K3InP2(11-1) surface (C2/c)
functional: ML-r²SCAN
IP: 2.69 eV

Zr3Pa2Nb3Si9 (P1), (100) surface
functional: ML-RPBE
DFT-RPBE adsorption energy E_ads of H: -0.21 eV

amorphous Si0.63P0.2B0.11Y0.06O2.02
functional: ML-r2SCAN+rVV10
remark: a learned potential made the glass
energy of formation ΔEf: -2.83 eV/atom

amorphous Hf68Si18Nb14 oxide
functional: ML-r²SCAN
remark: a learned potential made the glass
zero-frequency dielectric constant: 15.7

BeSiB2C3 (P-421m), native C interstitial
functional: ML-r2SCAN with HSE06 band edges
remark: further charges may be stable
ε(+1/0) − Ev: 0.84 eV

LaVO4 (P-3m1), neutral O vacancy, O-rich
functional: ML-r2SCAN+rVV10
E_form: 5.44 eV

Ac3MnSi5 (P-62m)
functional: ML-r²SCAN
plasma frequency ωp: 2.30 eV

Mg7ZrNi21S30 (I-4m2)
functional: ML-r2SCAN and r2SCAN+rVV10
static relative permittivity: 11.1